Task: estimate the ML-r²SCAN result for Ni3MgCa2Sb4 (space group #115).
Answer: interband ε2 at 1.25 eV 11